Machine-learning estimates, not calculations

Compound  Functional  Remark  Work per unit area to separate the interface into two free surfaces [J m-2]
P63/mmc Ti2AlC(0001) on P63/mmc Na3Sb(10-10)  ML-estimated r2SCAN+rVV10  this method failed a lab check: work of separation  1.3
film of HoRh(100) on MgS(100)  ML-estimated r2SCAN+rVV10  this method failed a lab check: work of separation  1.46